At the ML-r²SCAN+rVV10 level, Si2PdAgSb2 (P-6m2, hexagonal) shows a DOS(EF) (with SOC) of 0.304 per eV per atom.
At the ML-r²SCAN+U level, AgVO(AsO4) (P2_1/c, monoclinic) shows a splitting between the top valence band and the next same-spin band of 0.000 eV.